Learned estimates of DFT results for materials that may not exist

Ni(111)/1L-SnSe junction | ML-r2SCAN+rVV10 with HSE06 band edges (remark: this method failed a lab check) | n-type barrier height: 0.6 eV